A fitted model's guesses (not first-principles results)

Within ML-r2SCAN, Cs2GaBH8 [P21] is found to have a phonon contribution to the Helmholtz free energy (T = 1000 K) of -101 meV per atom.